# Properties predicted by machine learning for materials that may not exist (not first-principles results)

SbIr2 (I41/amd) was studied in ML-r2SCAN, where its small-sphere absorption in water over the 400–700 nm range equals 10.0 μm²/μm³.